Machine-learning estimates, not calculations

* hexagonal boron nitride, nitrogen-vacancy pair (N_B–V_B): ML-predicted DFT-HSE06 E_b (isolated defects minus complex) for N_B× + V_B′′′ -> (N_B-V_B)′′′ 0.94 eV
* cubic yttrium sesquioxide (Ia-3), gallium-sulfur pair (Ga_Y–S_O): ML-estimated DFT-HSE06 E_b (isolated defects minus complex) for Ga_Y′′ + S_O× -> (Ga_Y-S_O)′′ 1.13 eV
* wurtzite zinc monoxide, iron-oxygen pair (Fe_Zn–O_i): ML-predicted DFT-HSE06 E_b (isolated defects minus complex) for Fermi energy at mid-gap 0.37 eV
* zinc-blende AlAs (F-43m), Mg on Al's site next to a vacancy of Al: surrogate DFT-HSE06 E_b (isolated defects minus complex) for Mg_Al′ + V_Al′′ -> (Mg_Al-V_Al)′′′ -0.4 eV
* diamond cubic elemental silicon, germanium–vacancy pair (Ge_Si–V_Si): ML-DFT-HSE06 E_b (isolated defects minus complex) for Ge_Si× + V_Si• -> (Ge_Si-V_Si)• 0.5 eV
* carbon (C) (Fd-3m), nitrogen-tellurium pair (N_C–Te_C): ML-estimated DFT-HSE06 E_b (isolated defects minus complex) for N_C• + Te_C• -> (N_C-Te_C)•• 0.83 eV
* monoclinic hafnium(IV) oxide (P2_1/c), copper-nickel pair (Cu_i–Ni_i): ML-estimated DFT-HSE06 E_b (isolated defects minus complex) for Cu_i• + Ni_i• -> (Cu_i-Ni_i)•• 0.06 eV
* wurtzite aluminium nitride (P6_3mc), sulfur-strontium pair (S_N–Sr_Al): ML-DFT-HSE06 E_b (isolated defects minus complex) for Fermi energy at mid-gap 0.56 eV